Surrogate-model predictions for known or invented materials (not simulated directly).

- amorphous Y22.1Zr16.7O50.8N10.4: ML-r2SCAN (remark: a learned potential made the glass) ε(0) 22.0
- amorphous Al19.1La9.3Hf7.3Si4.9O44.6N14.9: ML-r2SCAN (remark: a learned potential made the glass) ε(0) 14.9
- amorphous Mg67Y19Si14 oxide: ML-r2SCAN (remark: a learned potential made the glass) ε(0) 11.4
- amorphous Hf-Lu-Zr-O (cation ratio Hf:Lu:Zr = 62:28:10): ML-r2SCAN (remark: a learned potential made the glass) ε(0) 18.4
- amorphous Si30.3B4.7Bi1.5O50.8N12.7: ML-r2SCAN (remark: a learned potential made the glass) ε(0) 4.88
- indium-germanium glass (65 at.% In and 35 at.% Ge): ML-r2SCAN (remark: a learned potential made the glass) ε(0) 27.6
- amorphous Sb32Sn6S51Se11: ML-r2SCAN (remark: a learned potential made the glass) ε(0) 23.3
- amorphous Ti-Al-Si-O (cation ratio Ti:Al:Si = 64:27:9): ML-r2SCAN (remark: a learned potential made the glass) ε(0) 18.9